Properties predicted by machine learning

When BaMgCa2Sb2O in I4mm is calculated with ML-r2SCAN and r2SCAN+rVV10, the electronic permittivity is 8.00. When monoclinic SrGeAs2O8 in C2/m is calculated with ML-DFT-r2SCAN, the electronic permittivity is 3.12. When rhombohedral BeMgO2 in R-3m is calculated with ML-DFT-HSE06, the electronic permittivity is 2.92. When rhombohedral AuFrH2 in R-3m is calculated with ML-DFT-HSE06, the electronic permittivity is 3.51. When rhombohedral Cr3ScMg2S8 in R-3m is calculated with ML-r2SCAN and HSE06, the electronic permittivity is 6.20. We ran ML-DFT-HSE06 on rhombohedral Nb3WP6O24 in R3 and found that its electronic permittivity is 3.46. We ran ML-DFT-HSE06 on orthorhombic BeHgSe2 in Pna21 and found that its electronic permittivity is 7.16. We ran ML-PBEsol+U on monoclinic Mn4SmLaF16 in C2 and found that its electronic permittivity is 2.74.